LaCu2SiTc (Ibca) was studied in ML-DFT-r2SCAN, where its shear modulus equals 45 GPa.
RbMn2Be2Mo3F20 (P3m1) was studied in ML-r²SCAN+U, where its shear modulus equals 18 GPa.
Within ML-r²SCAN+U, Cu3SnO4 (C2/m) is found to have a shear modulus of 37 GPa.
Within ML-DFT-r2SCAN, PdCuZn2 (P-3m1) is found to have a shear modulus of 32 GPa.
Within ML-r²SCAN+rVV10, Ge5Se4S (Pnma) is found to have a shear modulus of 20 GPa.
TaAl7W5O26 (Cc) was studied in ML-r²SCAN+U+rVV10, where its shear modulus equals 125 GPa.
SrAu (Pnma) was studied in ML-DFT-r2SCAN, where its shear modulus equals 19 GPa.
Within ML-DFT-r2SCAN, Na2PdCl4 (P4/ncc) is found to have a shear modulus of 8 GPa.
CuCrSnS3 (Pnma) was studied in ML-r²SCAN+rVV10, where its shear modulus equals 34 GPa.
BaCu2O4 (P4/mnc) was studied in ML-DFT-r2SCAN, where its shear modulus equals 22 GPa.
Within ML-DFT-r2SCAN, ScPtSi2 (Cmcm) is found to have a shear modulus of 55 GPa.
Within ML-DFT-r2SCAN, Ca2CoC (P312) is found to have a shear modulus of 23 GPa.
Within ML-r²SCAN+rVV10, Ta5Ti8P5O2 (P4/mmm) is found to have a shear modulus of 93 GPa.
Within ML-r²SCAN+rVV10, W4SO7 (P-3m1) is found to have a shear modulus of 58 GPa.
Within ML-r²SCAN+rVV10, CaTlBr (P2_1/m) is found to have a shear modulus of 11 GPa.
Within ML-DFT-r2SCAN, Ti3SiN (Pnma) is found to have a shear modulus of 114 GPa.